Surrogate-model predictions

| crystal | symmetry | system | functional | remark | result |
|---|---|---|---|---|---|
| HfZrO4 | Pc | 1NN complex of one Sr atom in place of a host Hf atom with S on the O sublattice, an ordered alloy | ML-estimated HSE06 | shallow levels aren't counted | 0/-2 thermodynamic level (from VBM) 2.56 eV |
| monoclinic HfO2 | P21/c | W on Hf's site next to interstitial Li | surrogate HSE06 | shallow levels aren't counted | transition level above valence band (+2/+1) 3.27 eV |